Neural-network predictions (not first-principles results)

Formula  Symmetry  Theory  Bulk modulus [GPa]
Al8BY2  P4/mmm, tetragonal  ML-r2SCAN meta-GGA  88
CaRhZn2  C2/m, monoclinic  ML-r2SCAN meta-GGA  67